Estimated by a model fitted to DFT

{"formula": "IrO₂(101) grown on TiIr₃(100)", "xc": "ML-r2SCAN+rVV10", "separation work [J m-2]": 4.66}
{"formula": "LaCd(110) grown on NdS(100)", "xc": "ML-r2SCAN+rVV10", "separation work [J m-2]": 1.13}
{"formula": "Pnma LaBO3(101) on Pbca HfO2(001)", "xc": "ML-r2SCAN+rVV10", "separation work [J m-2]": 1.25}
{"formula": "F-43m BN(100) on R-3c TeO3(01-12)", "xc": "ML-r2SCAN+rVV10", "separation work [J m-2]": 4.38}